Mn2(ClO4)3 (C2/c) | ML-r²SCAN+U shifted to the HSE06 gap | birefringence Δn at 589 nm: 0.194
TiNi2Al4 (R-3m) | ML-r²SCAN | Pugh's ratio B/G: 1.60
TbNi2B2C (I4/mmm) | ML-r²SCAN | elastic constant C11: 292 GPa
Hf4In3FeBi4Rh (C2/m) | ML-r²SCAN | elastic constant C11: 127 GPa